compound, symmetry, case, functional, result
Ba(IO3)2, Cc, -, ML-HSE06, estimated band gap 5.0 eV
Hf₅Pt₂Cu₃In₃Sn₂, "R3m, #160", "neutral Cu vacancy (VCu), in the copper-rich limit", ML-r2SCAN+rVV10, formation enthalpy 1.9 eV
MgSO4, P21/c, (011) surface, ML-r²SCAN, VBM depth below vacuum 8.1 eV
(010) La₂Ni₂Sb surface, "Cmmm, #65", -, ML-RPBE, RPBE-calculated adsorption energy E_ads for OH -1.1 eV